Machine-learning estimates, not calculations

Q: What does ML-r²SCAN+rVV10 give for monoclinic bismuth vanadate (010) covered by MgAg(100) (remark: this method failed a lab check: work of separation)?
A: The work of separation per unit area is 1.71 J/m2.

Task: estimate the ML-r²SCAN+rVV10 result for YAg(110) covered by CaAg(111).
Answer: work of separation per unit area 1.6 J/m2

Task: estimate the ML-r²SCAN+rVV10 result for P6/mmm LaCu2(0001) on P63/mmc BaAgP(11-20) (remark: this method failed a lab check: work of separation).
Answer: work of separation per unit area 1.89 J/m2

Task: estimate the ML-r²SCAN+rVV10 result for ZrIr3(100) covered by NbIr3(111).
Answer: work of separation per unit area 5.44 J/m2

Task: estimate the ML-r²SCAN+rVV10 result for Cs2PtC2(11-20) covered by sodium hydride (100).
Answer: work of separation per unit area 0.38 J/m2

Task: estimate the ML-r²SCAN+rVV10 result for lithium fluoride (100) covered by silver indium oxide (01-12).
Answer: work of separation per unit area 0.48 J/m2

Q: What does ML-r²SCAN+rVV10 give for Pnma HfSi(210) on R-3m Bi(01-12)?
A: The work of separation per unit area is 1.27 J/m2.

Task: estimate the ML-r²SCAN+rVV10 result for barium hydride iodide (001) covered by titanium trialuminide (001) (remark: this method failed a lab check: work of separation).
Answer: work of separation per unit area 0.47 J/m2

Q: What does ML-r²SCAN+rVV10 give for Pm-3m YMg(111) on Pn-3m SiC2N4(111) (remark: this method failed a lab check: work of separation)?
A: The work of separation per unit area is 1.84 J/m2.

Task: estimate the ML-r²SCAN+rVV10 result for tellurium(10-10) covered by CaTi2O4(021) (remark: this method failed a lab check: work of separation).
Answer: work of separation per unit area 2.11 J/m2

Task: estimate the ML-r²SCAN+rVV10 result for Im-3m Li(111) on R-3m Y2C(0001).
Answer: work of separation per unit area 1.19 J/m2

Q: What does ML-r²SCAN+rVV10 give for tin(100) in contact with fluorite-type cadmium fluoride (110) (remark: this method failed a lab check: a work of adhesion's change between two substrates)?
A: The interface separation energy is 0.7 J/m2.

Task: estimate the ML-r²SCAN+rVV10 result for cubic carbon(111) covered by trinickel phosphide (110) (remark: this method failed a lab check: work of separation).
Answer: work of separation per unit area 4.59 J/m2

Q: What does ML-r²SCAN+rVV10 give for I41md TaAs(001) on Fddd TiSi2(111)?
A: The work of separation per unit area is 4.08 J/m2.

Q: What does ML-r²SCAN+rVV10 give for iridium(110) covered by dirhodium phosphide (100)?
A: The work of separation per unit area is 4.95 J/m2.

Q: What does ML-r²SCAN+rVV10 give for silver(001) in contact with trigonal boria-type boron oxide (01−11) (remark: this method failed a lab check: a work of adhesion's change between two substrates)?
A: The interface separation energy is 0.36 J/m2.